At the ML-r²SCAN+rVV10 with HSE06 band edges level, a Ru(0001) coating on MgGa$_2$O$_4$(001) (spinel type) shows a φ$_{Bn}$ of 1.62 eV.
At the ML-HSE06 with spin–orbit coupling level, Si0.28125Ge0.71875/Si0.4375Ge0.5625 on Ge(001) (remark: this method failed a lab check) shows a valence-band offset (Si$_{0.28125}$Ge$_{0.71875}$ minus Si$_{0.4375}$Ge$_{0.5625}$) of 0.08 eV.
At the ML-r2SCAN level, the (10-1) surface of Sr2TeS (P21/m) (from the bulk band edges) shows a valence band maximum below the vacuum level of 4.44 eV.
At the ML model of a dielectric-dependent hybrid with spin–orbit coupling level, Sr0.5Pb0.5SnO3/AgNbO3 on SrHf0.75Ti0.25O3(001) (remark: this method failed a lab check) shows a conduction-band offset (AgNbO$_3$ minus Sr$_{0.5}$Pb$_{0.5}$SnO$_3$) of -0.80 eV.